These calculated values have been blurred a little, so none is exact

Compound	Symmetry	System	Method	Result
monoclinic Ga2O3	-	nearest-neighbor Ge(Ga)–v(O) pair	approximate HSE06	E_bind (neutral defects, isolated defects minus complex) 0.31 eV
4H-SiC	-	nearest-neighbor N(C)–H(i) pair	approximate HSE06	E_bind (N(C)⁺ + H(i)⁺ → (N(C)-H(i))²⁺, isolated defects minus complex) -0.52 eV
wurtzite GaN	P63mc	B on Ga's site next to interstitial Be	approximate HSE06	E_bind (Fermi energy at the conduction band edge, isolated defects minus complex) 1.27 eV
monoclinic HfO2	P21/c	Mg on Hf's site next to interstitial Li	approximate HSE06	E_bind (neutral defects, isolated defects minus complex) 4.16 eV